# ML estimates for materials that may not exist (not first-principles results)

- monolayer MoSSe (S side down)/CoSi2(111) interface: ML-r2SCAN+rVV10 unrelaxed work of separation 0.41 J/m²
- Ta(110) on TaB(101) (CrB structure): ML-r2SCAN+rVV10 (remark: this method failed a lab check) work of separation 4.90 J/m²
- two-layer As2SO6: ML-r2SCAN+rVV10 (remark: this method failed a lab check) work of separation 0.315 J/m²
- Co3Fe3La4Y2 (P2_1/c), (100) surface: ML-r2SCAN+rVV10 work function 2.74 eV
- BaAg4Br6 (I-42m), (001) surface, from the bulk band edges: ML-r2SCAN+rVV10 ionization potential 6.36 eV
- Al3PdSc3Sn2 (I4/mmm): ML-r2SCAN bulk modulus 90 GPa
- HgMgSe2 (Pmn2_1), lutetium at the mercury position: ML-r2SCAN+rVV10 with HSE06 band edges (remark: further charges may be stable) transition level above valence band (+1/0) 1.39 eV
- MgTe0.1875Se0.8125–Cd0.125Mg0.875S0.9375Se0.0625 heterointerface grown on GaAs(001): ML-HSE06 + spin-orbit coupling (remark: this method failed a lab check) electron barrier from the first layer into the second -0.08 eV